Within ML-DFT-r2SCAN, the crystalline Ni3W/HfSiO4 interface (remark: a learned potential made the glass) is found to have a work of adhesion Wad for rigid separation of 1.47 J m⁻². Within ML-r²SCAN+rVV10 with HSE06 band edges, Co(0001) on NaF(001) (rock salt structure) is found to have a Schottky barrier to the conduction band of 4.14 eV. Within ML-r²SCAN+rVV10, amorphous Zn0.8Ti0.2O1.2 (remark: a learned potential made the glass) is found to have a density (d) of 5.22 g/cm3. Within ML-DFT-r2SCAN, ScSnNbO6 (space group P42nm) is found to have a high-frequency relative permittivity of 4.83. Within ML-DFT-HSE06, the rhombohedral Y2CSe(11-20) surface (space group R3m, rhombohedral) (from the bulk band edges) is found to have an ionization energy of 3.68 eV. Ca2Sn(100) (Pnma) with an Ag(100) (Fm-3m) overlayer was studied in ML-r²SCAN+rVV10 (remark: this method failed a lab check), where its work of separation W_sep equals 1.29 J m⁻². Within ML-r²SCAN+rVV10, RuSi(110) (P213) with a TiSi2(010) (Cmcm) overlayer (remark: this method failed a lab check) is found to have a work of separation W_sep of 3.63 J m⁻². trigonal Cs2CeF6 (space group P-3m1, trigonal) was studied in ML-DFT-HSE06, where its estimated bandgap energy equals 5.40 eV. Within ML-DFT-r2SCAN, triclinic Sr3Ge2B6O16 (space group P-1, triclinic) (for T = 300 K) is found to have a lattice thermal conductivity κl in the absence of isotopic disorder of 3.6 W/m·K. Within ML-r²SCAN+rVV10, amorphous Zn0.54Ga0.18In0.16Ba0.12O1.17 (remark: a learned potential made the glass) is found to have a ΔE_form of -1.85 eV per atom. Within ML-DFT-r2SCAN, SrAu2F8 (space group I422) is found to have an enthalpy of formation of -2.09 eV per atom. Within ML-DFT-r2SCAN, the triclinic TaNb4VCr4C10(01-1) surface (space group P1, triclinic) is found to have a ΔE_OH* (r2SCAN) of -0.69 eV.